Surrogate-model predictions

Within ML-r2SCAN+rVV10, C15 MgCu2(100)/cubic ScAs(100) is found to have an ideal work of separation of 1.62 J/m2.